ML-r²SCAN predicts that Ba deposited on InAlP2(001) has an interface energy of -1.87 J/m².
ML-r2SCAN with HSE06 band edges gives Ti3AlC2 deposited on diamond(001) (remark: this method failed a lab check) an electron barrier of 3.98 eV.
ML-r2SCAN+rVV10 gives Ba2ZrS4(001) on La2Sn2O7(100) (remark: this method failed a lab check) a work of separation of 1.25 J/m².
ML-r2SCAN+rVV10 gives the (331) surface of MnN (F-43m) a work function of 4.52 eV.
ML-r2SCAN+rVV10 with HSE06 band edges predicts that Tl(0001) on Li3PO4(110) (lithiophosphate structure) has an electron barrier of 4.40 eV.
ML-HSE06 on a learned potential's paths predicts that O vacancy (Va_O) diffusion in ScLaO3 (C2/c) (ion charge: -2, path: the easiest) has a migration barrier of 0.46 eV.
ML-r²SCAN gives amorphous germanium-tellurium-selenium (29 at.% Ge, 41 at.% Te and 30 at.% Se) (remark: a learned potential made the glass) a static dielectric constant of 16.3.
ML-r²SCAN predicts that the (211) facet of SnPdScLi (F-43m) has a surface energy of 1.33 J/m2.